Machine-learning estimates, not calculations

Compound  Space group  System  Theory  Migration barrier [eV]
4H-SiC  P6_3mc, hexagonal  migration of the N_C–Vac_C pair, singly positive  ML-predicted r2SCAN meta-GGA  4.08